- monolayer α-In2Se3 (tetrahedral In down) on Bi(01-12): ML-r2SCAN+rVV10 with HSE06 band edges (remark: this method failed a lab check) electron Schottky barrier 0.3 eV
- PbI2 monolayer/RuAl(110) interface: ML-r2SCAN+rVV10 with HSE06 band edges (remark: this method failed a lab check) electron Schottky barrier 0.7 eV
- monolayer ZrSe2 on Mg(10-10): ML-r2SCAN+rVV10 with HSE06 band edges (remark: this method failed a lab check) electron Schottky barrier 0.2 eV
- GaTe monolayer/Nb(110) interface: ML-r2SCAN+rVV10 with HSE06 band edges (remark: this method failed a lab check) electron Schottky barrier 0.6 eV
- GaSe monolayer/Y(0001) interface: ML-r2SCAN+rVV10 with HSE06 band edges (remark: this method failed a lab check) electron Schottky barrier 1.6 eV
- monolayer BiOI on Zn(10-10): ML-r2SCAN+rVV10 with HSE06 band edges (remark: this method failed a lab check) electron Schottky barrier -0.3 eV
- PtS2 monolayer/Pt3Sn(111) interface: ML-r2SCAN+rVV10 with HSE06 band edges (remark: this method failed a lab check) electron Schottky barrier 1.0 eV
- monolayer PtSe2 on Au(100): ML-r2SCAN+rVV10 with HSE06 band edges (remark: this method failed a lab check) electron Schottky barrier 0.9 eV